# Estimates from a network trained on simulations for materials that may not exist

ML-r²SCAN run on Cs2PO2N (Cmcm) finished: hole effective mass = 3.1 m_e
ML-r²SCAN run on Ti3Sb gate electrode on a-Al2O3 (remark: a learned potential made the glass; this method failed a lab check) finished: effective work function of the metal on the dielectric = 3.8 eV
ML-r²SCAN run on Ni with H in solid solution (400 K) finished: grain boundary segregation free energy = -0.3 eV
ML-r2SCAN+D3 run on a-Te0.8Sb0.12Ge0.08 (remark: a learned potential made the glass) finished: energy of formation per atom = 0.1 eV/atom
ML-r2SCAN+rVV10 run on Bi2PoTe2 (R3m) finished: predicted energy band gap = 0.6 eV
ML-r2SCAN+rVV10 with HSE06 band edges run on P63/mmc Li3P(10-10) with a P63mc CdSe(10-10) overlayer, lattice match 4 finished: valence band discontinuity ΔE_v (positive if higher in CdSe) = -0.9 eV
an ML model of the study of a defect (r2SCAN+rVV10, against HSE06's band edges) run on WS2 (No. 194), S-site H (remark: further charges may be stable) finished: ΔH_f of the defect at E_F = E_VBM + E_g/2 in its most favorable growth limit = 1.9 eV
ML-r2SCAN+rVV10 run on LaGaBi2 (P4/mmm), (100) surface finished: surface energy γ = 0.7 J m⁻²
ML-r2SCAN with HSE06 band edges run on ScNi/4H-SiC(000-1) interface (remark: this method failed a lab check) finished: Φ_Bn = 1.3 eV
ML-r2SCAN+rVV10 with HSE06 band edges run on Ga3Mo2S7 (No. 174), S-on-Mo antisite, defect formation energy minimized over growth conditions (remark: further charges may be stable) finished: formation energy ΔE_f with the Fermi level at the center of the bandgap = 3.3 eV
ML-r2SCAN+U run on MnTi2O6 (Pbcn) finished: modulus of rigidity = 112 GPa
ML-r²SCAN run on KMg(CO3)F (No. 189) finished: high-frequency dielectric constant ε_∞ = 2.2